Estimated by a model fitted to DFT

Fe(110) on Ir3Ge7(110); ML-predicted r2SCAN+rVV10; work of separation W_sep 3.58 J/m2
IrSi(011) on NiB(010); ML-predicted r2SCAN+rVV10; work of separation W_sep 2.78 J/m2